# ML estimates for real and hypothetical materials

non-crystalline Ba$_{23}$Ti$_{18}$O$_{59}$
functional: ML-r2SCAN+rVV10
remark: a learned potential made the glass
formation energy per atom: -3.3 eV per atom

non-crystalline Zr$_{27.3}$La$_{7.3}$O$_{65.5}$
functional: ML-r2SCAN+rVV10
remark: a learned potential made the glass
formation energy per atom: -3.7 eV per atom

non-crystalline As$_2$Se$_2$S
functional: ML-r2SCAN+rVV10
remark: a learned potential made the glass
formation energy per atom: 0.0 eV per atom

non-crystalline Al$_{18.1}$Hf$_{7.5}$Nb$_{7.5}$Sc$_{2.5}$O$_{64.5}$
functional: ML-r2SCAN+rVV10
remark: a learned potential made the glass
formation energy per atom: -3.3 eV per atom

non-crystalline Bi$_{26.7}$Zr$_{6.6}$Al$_{5.4}$O$_{61.3}$
functional: ML-r2SCAN+rVV10
remark: a learned potential made the glass
formation energy per atom: -2.0 eV per atom

amorphous Si79Fe21 oxide
functional: ML-r2SCAN+rVV10
remark: a learned potential made the glass
formation energy per atom: -2.8 eV per atom

amorphous Si84Al12N4 oxynitride with 59% N
functional: ML-r2SCAN+rVV10
remark: a learned potential made the glass
formation energy per atom: -1.7 eV per atom

a-FeTiHf (atomic ratio Fe:Ti:Hf = 62:31:7)
functional: ML-r2SCAN
remark: a learned potential made the glass
formation energy per atom: 0.0 eV per atom